Surrogate-model predictions

Compound & Space group & System & Method & Remark & Result \\
\hline
Ga2O3 & C2/m & Pd migration by the interstitial mechanism, β-phase, charge 0 & ML-HSE06 & - & migration barrier 0.32 eV \\
monoclinic zirconia & P2₁/c, #14 & chlorine–niobium defect pair (ClO–NbZr) & estimated HSE06 & - & Eb (> 0 is attractive) for neutral pair from neutral constituents 1.07 eV \\
orthorhombic disilicon dinitride oxide & - & vacancy-assisted diffusion of substitutional carbon on nitrogen sites, neutral charge state & ML-predicted r²SCAN & - & migration barrier 4.58 eV \\
diamond-cubic germanium & - & palladium–antimony defect pair (PdGe–SbGe) & ML-predicted HSE06 & shallow levels aren't counted & acceptor level (0/−1) above Ev 0.41 eV \\
cubic gallium arsenide & - & barium–nitrogen defect pair (BaGa–NAs) & ML-predicted HSE06 & - & Eb (> 0 is attractive) for Ba_Ga′ + N_As× ⇌ (Ba_Ga-N_As)′ 1.01 eV \\
cubic scandium oxide & Ia3̄, #206 & chlorine–tantalum defect pair (ClO–TaSc) & ML-estimated HSE06 & - & Eb (> 0 is attractive) for Cl_O• + Ta_Sc• ⇌ (Cl_O-Ta_Sc)•• -0.01 eV \\
cubic boron nitride & - & aluminum–tungsten defect pair (AlB–WB) & ML-HSE06 & shallow levels aren't counted & donor level (+1/0) below Ec 1.57 eV \\
rutile SnO2 & P42/mnm & Mg on Sn's site next to a vacancy of O & ML-predicted HSE06 & - & Eb (> 0 is attractive) for EF at midgap 2.32 eV \\